Estimates, from a fitted model

# ML-estimated band gap energy [electron volts]; ML-estimated bulk modulus K [GPa]; ML-estimated heat of formation [eV/at.]
CsPbBr₀.₁₁Cl₂.₈₉: 2.97 19.6 -1.66
AsBaMg₃RbS₇: 2.78 33.9 -1.41
Al₀.₇In₀.₃N: 3.69 178 -1.14
Ba₂MnAg₁.₈₆Se₁.₅S₀.₅O₂ (#139): 1.31 62 -1.73
BaSc₄Se₇: 1.35 59 -1.97
Ir2Ge3Se3: 0.74 133 -0.55
Nb₃O₆N: 2.53 183 -2.56
SrLi2SiSe4 (I-42m): 3.29 39.4 -1.39
Yb₂Pr₄O₉: 3.79 130 -3.73
GaSb₀.₁₈P₀.₈₂: 1.80 81 -0.44
Se₃S₃Bi₄: 0.75 39.3 -0.30
Mg0.3Zn0.7SiN2: 4.72 198 -1.14
RbHS (rubidium hydrosulfide): 4.42 14.0 -0.90
Al₀.₆Cd₀.₄Sb₀.₄₅Te₀.₅₅: 1.83 45.1 -0.40
Ca(DyTe₂)₂: 1.42 41.6 -1.65
Bi₀.₃₂Sb₁.₆₈Se₂.₇₃S₀.₂₇: 1.02 33.7 -0.26
Ce₃Ag₀.₈₁Sn₀.₉Zr₀.₁S₇: 1.92 62 -1.78
Cs₁.₆Li₀.₄ZrCl₆: 4.85 14.5 -2.29
LiBi₀.₉₆Sb₀.₀₄S₂: 0.63 39.3 -0.77
O0.3I0.7: 1.34 12.9 -0.18
Ba₀.₉Sr₀.₁NbNO₂: 1.96 135 -2.53
Tl3Sb1.12Bi0.88Br9: 2.27 17.7 -0.77
Zn₃Dy₂P₄S₁₆ (#60): 2.88 34.2 -0.90
LiGaGe2S6: 3.33 32.6 -0.79
Na₂Se₀.₀₄O₃S₀.₉₆: 5.44 38.3 -1.90
KGdSiS4: 3.72 29.8 -1.66
MgBa₂HgSe₄: 2.09 40.8 -1.59
KAsSeO₅: 4.49 34.3 -1.48
InP₀.₉₆Sb₀.₀₄: 1.25 68 -0.34
EuZrTaO6: 3.67 156 -3.53
Tb1.96Sm0.04S3: 2.63 86 -2.35
Ca₀.₉Sr₀.₁Se: 3.92 52 -2.31